Estimated by a model fitted to DFT

| crystal | space group | system | theory | remark | result |
|---|---|---|---|---|---|
| zinc-blende GaAs | F-43m | substitutional P on the As site paired with Cu on the Ga sublattice at nearest-neighbour distance | estimated HSE06 | shallow levels aren't counted | position of the -1/-2 level above the VBM 0.58 eV |
| polar orthorhombic HfO2 | - | complex of a V_Hf vacancy and a V_Hf vacancy | ML-predicted HSE06 | - | binding energy for v_Hf(0) + v_Hf(0) → v_Hf–v_Hf(0) 1.51 eV |
| θ-Al2O3 | - | interstitial lithium beside fluorine substituting for oxygen | ML-predicted HSE06 | - | stabilization energy of the pair in F_O(-1) + Li_i(+1) → F_O–Li_i(0) 1.44 eV |
| monoclinic ZrO2 | P21/c | Ge_Zr-Mn_i complex | ML-HSE06 | - | energy lowering upon pairing, Ge_Zr(0) + Mn_i(+3) → Ge_Zr–Mn_i(+3) 0.91 eV |
| alpha-quartz SiO2 | P3221 | Fe on Si's site next to interstitial H | ML-estimated HSE06 | - | binding energy when E_F lies at the valence band's top -0.53 eV |
| rhombohedral LaAlO3 | R-3c | Ca_Al-S_O complex | estimated HSE06 | shallow levels aren't counted | location of ε(+6/+5) above the valence band edge 0.03 eV |
| wurtzite ZnO | P63mc | Fe_Zn-H_i complex | ML-predicted HSE06 | - | complex binding energy for total charge +2 -0.5 eV |
| HfZrO4 | Pc | one Hf atom in an interstitial position and Al occupying one Hf site side by side, an ordered alloy | ML-HSE06 | shallow levels aren't counted | (-1/-2) level measured from the valence band maximum 5.21 eV |
| monoclinic gallium sesquioxide | - | Li interstitial paired with a vanadium interstitial | ML-predicted HSE | shallow levels aren't counted | transition level above valence band (+4/+3) 1.63 eV |
| diamond cubic Si | Fd-3m | Ag_Si-Sn_Si complex | ML-HSE06 | - | binding energy (positive if they attract) (Ag_Si(0) + Sn_Si(0) → Ag_Si–Sn_Si(0)) 0.29 eV |
| Si2N2O | Cmc21 | C_O-Cl_O complex | ML-predicted HSE06 | - | pair binding energy at total charge -1 1.96 eV |
| β-Si3N4 | - | Mg_Si substitutional defect in the first coordination shell of Ga at a site normally held by Si | ML-estimated HSE06 | - | binding energy (positive if they attract) (between neutral defects) 0.53 eV |
| BN | - | interstitial Br [+3], zinc-blende | ML-r2SCAN | - | migration enthalpy 3.31 eV |
| Ge | - | substitutional K on the Ge sublattice diffusing with a Ge vacancy in charge state +1, diamond-cubic | estimated r2SCAN | - | diffusion barrier 1.93 eV |
| bixbyite In2O3 | - | interstitially diffusing C in the +4 charge state | ML-r2SCAN | - | kinetic barrier to long-range diffusion 1.74 eV |
| InGaZnO4 | P2/m | Mn on Ga's site next to a vacancy of In, an ordered alloy | estimated HSE06 | shallow levels aren't counted | transition level above valence band (-1/-2) 1.44 eV |
| TaN | P-6m2 | vacancy-assisted Cu on N sites (with V_N), WC-type | ML-predicted r2SCAN | - | migration barrier 4.59 eV |
| WSe2 | - | Si on interstitial sites with charge 0, bulk 2H | ML-predicted r2SCAN | - | migration barrier 1.03 eV |
| wurtzite AlN | P63mc | B_Al-Fe_Al pair | ML-estimated HSE06 | - | binding energy (positive if they attract) (B_Al(0) + Fe_Al(-1) → B_Al–Fe_Al(-1)) 0.24 eV |
| zinc-blende GaP | - | substitutional Li on the Ga site paired with Mg at a site normally held by Ga at nearest-neighbour distance | ML-estimated HSE06 | shallow levels aren't counted | ε(-1/-2) above the valence band maximum 0.52 eV |
| TiO2 | I41/amd | Zn_Ti + V_Ti complex in charge state -6, anatase | ML-predicted r2SCAN | - | rate-limiting migration barrier 2.04 eV |
| rutile SnO2 | - | Si on Sn's site next to a vacancy of O | ML-predicted HSE06 | - | charge-neutral pair binding energy 0.13 eV |
| fluorite CaF2 | - | C substituting for F and Cl at a site normally held by F on neighbouring sites | ML-estimated HSE06 | shallow levels aren't counted | location of ε(+1/0) above the valence band edge 5.1 eV |
| 4H-SiC | - | single Pt atom replacing Si adjacent to an extra F atom between lattice sites | estimated HSE06 | - | energy released by the reaction Pt_Si(-1) + F_i(+1) → Pt_Si–F_i(0) 1.56 eV |
| HfSiO4 | I41/amd | first-neighbour pair formed by an interstitial Be atom and substitutional Y on the Si site | estimated HSE06 | shallow levels aren't counted | -1/-3 level, VBM-referenced 7.05 eV |
| cubic Y2O3 | Ia-3 | Cd_Y-Sn_Y pair | estimated HSE06 | - | binding energy (positive if they attract) (Cd_Y(-1) + Sn_Y(-2) → Cd_Y–Sn_Y(-3)) -0.21 eV |
| C | Fd-3m | iodine atom occupying a carbon site paired with a carbon vacancy | ML-predicted HSE06 | shallow levels aren't counted | E_C − ε(-1/-2) 0.17 eV |
| alpha-quartz GeO2 | - | nearest-neighbor pair of a K atom occupying a Ge site and F on the O site | ML-HSE06 | - | pair binding energy (F_O(+1) + K_Ge(-3) → F_O–K_Ge(-2)) 3.91 eV |
| tetragonal SrTiO3 | - | first-neighbour pair formed by Na occupying one Sr site and Ga occupying one Ti site | ML-HSE06 | - | fixed-charge binding energy (q = 0) 0.15 eV |
| Sc2O3 | - | +3 state of Fe_int, bixbyite | ML-r2SCAN | - | migration barrier 1.54 eV |
| hexagonal La2O3 | - | vacancy left by a missing La atom next to Ca substituting for La | estimated HSE06 | - | binding energy of the neutral pair -0.26 eV |
| LiTaO3 | R3c | +1 state of diffusing Au interstitials, rhombohedral | ML-r2SCAN | - | rate-limiting migration barrier 1.11 eV |